# Approximate values from a learned model for real and hypothetical materials

Li7Y3Cr2Hg2P3 [Cmcm]
functional: ML-DFT (r2SCAN)
hyperbolic bandwidth: 0.094 eV

CuPtAgZn [P4mm]
functional: ML-DFT (r2SCAN)
hyperbolic bandwidth: 0.000 eV

ScCoIr2B2 [Cmmm]
functional: ML-DFT (r2SCAN)
hyperbolic bandwidth: 0.000 eV

Ti3Pd3YSi2 [P-62m]
functional: ML-DFT (r2SCAN)
hyperbolic bandwidth: 0.000 eV

ScSe2S [Cmcm]
functional: ML-r2SCAN+rVV10
hyperbolic bandwidth: 1.470 eV

Pt3Bi2S2 [C2/m]
functional: ML-DFT (r2SCAN)
hyperbolic bandwidth: 0.000 eV

VCo3Be2 [Pmma]
functional: ML-DFT (r2SCAN)
hyperbolic bandwidth: 0.000 eV

Sc4AuCuN2 [P-6m2]
functional: ML-DFT (r2SCAN)
hyperbolic bandwidth: 0.000 eV

IrSn3Te4 [R3m]
functional: ML-r2SCAN+rVV10
hyperbolic bandwidth: 0.000 eV

Ba2Ge6ZnB [P1]
functional: ML-DFT (r2SCAN)
hyperbolic bandwidth: 0.085 eV

La3Sb2Te [Immm]
functional: ML-r2SCAN+rVV10
hyperbolic bandwidth: 0.000 eV

Sr2Pt3AuSi4 [P-4m2]
functional: ML-DFT (r2SCAN)
hyperbolic bandwidth: 0.000 eV

Zr5Co2Pt [I4/mcm]
functional: ML-DFT (r2SCAN)
hyperbolic bandwidth: 0.000 eV

BaNaAgSb2 [P4/nmm]
functional: ML-r2SCAN+rVV10
hyperbolic bandwidth: 0.958 eV

Sr2YPt2 [P42/mcm]
functional: ML-DFT (r2SCAN)
hyperbolic bandwidth: 0.000 eV

Ca3Y6Mg9Ge2Pt [P-6m2]
functional: ML-DFT (r2SCAN)
hyperbolic bandwidth: 0.000 eV

Ru6Al5As [Immm]
functional: ML-DFT (r2SCAN)
hyperbolic bandwidth: 0.000 eV

GaFe3W4Au8 [I4/mmm]
functional: ML-DFT (r2SCAN)
hyperbolic bandwidth: 0.000 eV

Co2Au3B5 [Imm2]
functional: ML-DFT (r2SCAN)
hyperbolic bandwidth: 0.000 eV

In6Fe10Ir3Rh6W3 [Pmmn]
functional: ML-DFT (r2SCAN)
hyperbolic bandwidth: 0.000 eV

Sr3ScTi2O9 [P-3m1]
functional: ML-DFT (r2SCAN)
hyperbolic bandwidth: 0.000 eV

Nb6GaRh [P4/mmm]
functional: ML-DFT (r2SCAN)
hyperbolic bandwidth: 0.000 eV

Ni2ZrPd3 [P4/mmm]
functional: ML-DFT (r2SCAN)
hyperbolic bandwidth: 0.000 eV

Sb2AsS [Pmmn]
functional: ML-DFT (r2SCAN)
hyperbolic bandwidth: 0.055 eV